Calculated results with some random noise added

We ran approximate HSE on C on O's site next to Sr on Zr's site in monoclinic ZrO2 (space group P21/c) and found that its transition level above valence band (0/-1) is 3.19 eV.

We ran approximate HSE on O on N's site next to Si on B's site in BN (space group F-43m) and found that its binding energy (positive if they attract) (O_N(-1) + Si_B(+1) → O_N–Si_B(0)) is 1.94 eV.

When the carbon-carbon pair (C_S–C_S) in 2H-WS2 is calculated with approximate HSE, the transition level above valence band (-1/-2) is 1.04 eV.

We ran approximate HSE on Ge on Si's site next to Sc on Si's site in 4H-SiC (space group P63mc) (remark: at or just beyond a band edge in HSE06) and found that its transition level above valence band (+1/0) is 0.23 eV.

We ran approximate HSE on the vacancy-hafnium pair (Vac_N–Hf_Si) in β-Si3N4 (space group P63/m) and found that its transition level above valence band (+3/+1) is 0.09 eV.

We ran approximate HSE on the vacancy-lutetium pair (Vac_O–Lu_Hf) in m-HfO2 and found that its transition level above valence band (-1/-2) is 5.64 eV.

When Ca on Al's site next to Zn on Al's site in alpha-Al2O3 (space group R-3c) is calculated with approximate HSE, the binding energy (positive if they attract) (Ca_Al(0) + Zn_Al(0) → Ca_Al–Zn_Al(0)) is 1.13 eV.

We ran approximate HSE on the nitrogen-hafnium pair (N_O–Hf_Ge) in alpha-quartz GeO2 (space group P3121) (remark: the host may rearrange around Hf_Ge–N_O(+2)) and found that its transition level above valence band (+2/+1) is 1.97 eV.

When the zirconium-silicon pair (Zr_Y–Si_Y) in cubic Y2O3 (space group Ia-3) is calculated with approximate HSE, the transition level above valence band (+2/0) is 4.68 eV.

When the arsenic-aluminum pair (As_N–Al_Ga) in GaN is calculated with approximate HSE, the binding energy (positive if they attract) (Al_Ga(0) + As_N(+1) + h⁺ → Al_Ga–As_N(+2)) is -0.3 eV.

We ran approximate HSE on the silicon-molybdenum pair (Si_In–Mo_In) in bixbyite In2O3 (space group Ia-3) and found that its transition level above valence band (+4/+3) is 1.69 eV.

When the titanium-carbon pair (Ti_Hf–C_O) in HfZrO4 (space group Pc) (an ordered alloy) is calculated with approximate HSE (remark: the host may rearrange around C_O–Ti_Hf(+4)), the transition level above valence band (+4/+2) is 3.1 eV.

We ran approximate r²SCAN on Ni_i migration in anatase TiO2 (doubly positive, unpaired electrons: 2) and found that its migration barrier (in all three dimensions) is 0.65 eV.

We ran approximate HSE on Au_i migration in GaP (singly negative) and found that its migration barrier (in all three dimensions) is 0.79 eV.

When the tellurium-antimony pair (Te_Si–Sb_Si) in Si is calculated with approximate HSE, the binding energy (positive if they attract) (between neutral defects) is 0.41 eV.

When S on As's site next to a vacancy of As in zinc-blende GaAs (space group F-43m) is calculated with approximate HSE (remark: the host may rearrange around S_As–v_As(0); S_As–v_As can rearrange into a lower defect; v_As can rearrange into a lower defect), the binding energy (positive if they attract) (between neutral defects) is 1.45 eV.

When the tin-tin pair (Sn_Zn–Sn_Zn) in ZnO is calculated with approximate HSE (remark: at or just beyond a band edge in HSE06), the transition level above valence band (+2/0) is 2.35 eV.

When the lithium-beryllium pair (Li_Al–Be_Al) in AlN is calculated with approximate HSE, the transition level above valence band (+1/0) is 0.67 eV.

We ran approximate r²SCAN on vacancy-assisted diffusion of substitutional beryllium on indium sites in InP (net charge -4) (remark: The guest and the vacancy have formal charges of one sign, so they may repel, and be kept together only by the definition) and found that its migration barrier (in all three dimensions) is 2.26 eV.